Rough figures, taken from calculations and perturbed at random

At the approximate HSE06 level, an interstitial F atom paired with substitutional F on the C site in 4H-SiC in #186 shows a transition level ε(0/+1) measured down from the CBM of 0.32 eV.